Estimated by a model fitted to DFT

estimated r2SCAN+rVV10 gives YbIn(110) [Pm3̄m] with a WSi₂(001) [I4/mmm] overlayer a work of separation per unit area of 2.6 J/m².
estimated r2SCAN+rVV10 predicts that LiGa(111) [Fd3̄m] with a TiSi₂(021) [Cmcm] overlayer has a work of separation per unit area of 1.5 J/m².
estimated r2SCAN+rVV10 predicts that Co₂MnSi(111) [Fm3̄m] with a TbAs(100) [Fm3̄m] overlayer has a work of separation per unit area of 2.7 J/m².
estimated r2SCAN+rVV10 gives CrO₂(101) [P4₂/mnm] with a SmRh(110) [Pm3̄m] overlayer a work of separation per unit area of 3.4 J/m².
estimated r2SCAN+rVV10 predicts that V₃Ge(110) [Pm3̄n] with a CaAg(001) [Cmcm] overlayer has a work of separation per unit area of 2.3 J/m².
estimated r2SCAN+rVV10 gives Pb₂OClF(001) [Cmme] with a PdCoO₂(011̄2) [R3̄m] overlayer (remark: this method failed a lab check: work of separation) a work of separation per unit area of 0.9 J/m².
estimated r2SCAN+rVV10 gives La₂O₃(110) [Ia3̄] with a W(110) [Im3̄m] overlayer (remark: this method failed a lab check: work of separation) a work of separation per unit area of 1.4 J/m².
estimated r2SCAN+rVV10 predicts that the Fe(110)/β-silicon nitride-structured Si₃N₄(0001) interface (remark: this method failed its lab check) has an interface separation energy of 3 J/m².